Surrogate-model predictions

1. Fddd TiGe2(111) on Cmcm TiSi2(010): ML-predicted r2SCAN+rVV10 work of separation per unit area 2.73 J m-2
2. cubic CdS (110) on top of CsPbCl$_{3}$ (110): ML-predicted r2SCAN+rVV10 work of separation per unit area 0.43 J m-2
3. Ni (110) on top of InI (010): ML-predicted r2SCAN+rVV10 (remark: this method failed a lab check: work of separation) work of separation per unit area 1.72 J m-2
4. BaNb$_{4}$O$_{6}$ (001) on top of Fe$_{3}$Al (100): ML-predicted r2SCAN+rVV10 work of separation per unit area 2.98 J m-2
5. NbB (111) on top of NbTe$_{4}$ (111): ML-predicted r2SCAN+rVV10 work of separation per unit area 2.06 J m-2
6. R-3m Cs2O(0001) on F-43m InP(111)A: ML-predicted r2SCAN+rVV10 work of separation per unit area 0.43 J m-2
7. LaPt$_{2}$ (110) on top of rhombohedral LaAlO$_{3}$ (11-20): ML-predicted r2SCAN+rVV10 (remark: this method failed a lab check: work of separation) work of separation per unit area 1.98 J m-2
8. V (110) coating on SrF$_{2}$ (110): ML-predicted r2SCAN+rVV10 (remark: this method failed a lab check: a work of adhesion's change between two substrates) interface separation energy 0.84 J m-2
9. fcc Co (111) on top of Ir$_{3}$Ge$_{7}$ (110): ML-predicted r2SCAN+rVV10 work of separation per unit area 3.27 J m-2
10. Ni (110) on top of WTe$_{2}$ (001): ML-predicted r2SCAN+rVV10 work of separation per unit area 1.71 J m-2
11. Fm-3m Pt(111) on I41md NbP(001): ML-predicted r2SCAN+rVV10 work of separation per unit area 5.48 J m-2
12. P-4m2 AlGaAs2(100) [zincblende (110)] on Pnma CaH2(011): ML-predicted r2SCAN+rVV10 work of separation per unit area 1.45 J m-2
13. Mg$_{3}$Sb$_{2}$ (10-11) on top of CaMg$_{2}$As$_{2}$ (10-11): ML-predicted r2SCAN+rVV10 work of separation per unit area 1.26 J m-2
14. cubic CdSe (110) on top of PtGeSe (100): ML-predicted r2SCAN+rVV10 work of separation per unit area 0.83 J m-2
15. Ti$_{3}$InN (111) on top of InP (110): ML-predicted r2SCAN+rVV10 (remark: this method failed a lab check: work of separation) work of separation per unit area 2.35 J m-2
16. NaCl (110) on top of CaCN$_{2}$ (11-20): ML-predicted r2SCAN+rVV10 work of separation per unit area 0.41 J m-2
17. Pm-3m PdCu3(110) on Pnma Ca2SiO4(010): ML-predicted r2SCAN+rVV10 (remark: this method failed a lab check: work of separation) work of separation per unit area 1.24 J m-2
18. SrGa$_{4}$ (112) on top of ScAuSn (110): ML-predicted r2SCAN+rVV10 (remark: this method failed a lab check: work of separation) work of separation per unit area 1.83 J m-2
19. MoP (0001) on top of Y$_{2}$BiO$_{2}$ (001): ML-predicted r2SCAN+rVV10 work of separation per unit area 3.44 J m-2
20. MnPt (001) on top of Cu$_{3}$NbSe$_{4}$ (100): ML-predicted r2SCAN+rVV10 (remark: this method failed a lab check: work of separation) work of separation per unit area 1.61 J m-2
21. Pmn21 WTe2(001) on P213 CoSi(100): ML-predicted r2SCAN+rVV10 work of separation per unit area 0.96 J m-2
22. Fm-3m Fe3Al(111) on P21/m TaSe3(001): ML-predicted r2SCAN+rVV10 work of separation per unit area 2.13 J m-2
23. MgAl$_{2}$O$_{4}$ (111) on top of SiS$_{2}$ (100): ML-predicted r2SCAN+rVV10 work of separation per unit area 0.39 J m-2
24. SiC (111)A (F-43m) on top of cubic CdS (110): ML-predicted r2SCAN+rVV10 work of separation per unit area 1.73 J m-2